crystal	symmetry	system	functional	remark	result
rutile-type TiO2 (110)–Co (0001) interface	-	-	ML-r2SCAN+rVV10	this method failed a lab check	Young's contact angle 116 degrees
holmium pentaphosphide (HoP5)	P21/m	-	ML-DFT (r2SCAN)	-	average longitudinal optical (LO) phonon energy 25 meV
RhTa3P6O24	C2	-	ML-DFT (r2SCAN)	-	largest shear piezoelectric strain coefficient 4 pC/N
YRh3Co2	P6/mmm	-	ML-DFT (r2SCAN)	-	CIE L* 84
GaMgRu5	P4/mmm	-	ML-DFT (r2SCAN)	-	imaginary part of the interband dielectric function at 1.25 eV 50
PtSn2Ca	Immm	-	ML-DFT (r2SCAN)	-	solar absorptance of an opaque sample 44 %
NiCuSb2	P-3m1	-	ML-DFT (r2SCAN)	-	tensile modulus 112 GPa
AgPd2Se2	Ibam	-	ML-DFT (r2SCAN)	-	imaginary part of the interband dielectric function at 0.75 eV 40
FeGa2As3O12	C2	-	ML-r2SCAN+U and HSE06	-	maximum longitudinal piezoelectric voltage coefficient g_33* 112 mV m/N
BiZnBaAs	I4/mmm	-	ML-r2SCAN+rVV10	-	bare conduction-electron plasma energy E_p 4.3 eV
Zn3RuZr4	P4/mmm	-	ML-DFT (r2SCAN)	-	reflectance at 650 nm 57 %
LaRh4Sn6	I-42m	-	ML-DFT (r2SCAN)	-	imaginary part of the interband dielectric function at 1.5 eV 15
Pd3Pt	P6322	-	ML-DFT (r2SCAN)	-	average volume per atom 15 Å3/atom
NbCu3Te2Se2	Cmm2	-	ML-r2SCAN+rVV10 and r2SCAN	-	square of the maximum thickness-mode electromechanical coupling factor 0.6 %
SrGa2Te4 (010) [Cccm]/Ca2PI (0001) [R-3m] heterojunction	-	-	ML-r2SCAN+rVV10 with HSE06 band edges	-	conduction band offset (SrGa2Te4 relative to Ca2PI) -0.5 eV
Sc2Cu4O7	Cmcm	-	ML-r2SCAN+rVV10	-	band-gap shift per unit pressure -3 meV/GPa
Ag2Sb2Br2O3F4	P3	-	ML-DFT (r2SCAN)	-	electron effective mass m_e* along the c direction 0.4 m_e
BiCo2LaN	Cmcm	-	ML-DFT (r2SCAN)	-	d(log moment)/d(log volume) 1.8
AuNaTeS3	P21/m	at 300 kelvin	ML-DFT (r2SCAN)	-	90% thermal conductivity accumulation frequency 101 1/cm
SrZrSi2O7	P21/c	-	ML-DFT (r2SCAN)	-	non-SOC r2SCAN band gap 5.5 eV
RhNiSr2	Amm2	-	ML-DFT (r2SCAN)	-	C11 77 GPa
Ir2Au2Zr	P4/nmm	-	ML-DFT (r2SCAN)	-	v_F,rms 4.7 ×10⁵ m/s
TiTb2Na2I8	C2/m	-	ML-r2SCAN+U and HSE06	-	IR intensity summed over all modes 1273 km/mol
ordered Ba0.5Ca0.5TiO3	Pmc21	-	ML-DFT (r2SCAN)	-	square of the maximum thickness-mode electromechanical coupling factor 38.4 %